A fitted model's guesses for known or invented materials.

tetragonal RhNi2Fe3Ba3O11 [P-4, No. 81], temperature: 300 K / ML-r2SCAN+U / isotopically pure lattice thermal conductivity: 2.35 W/(m K)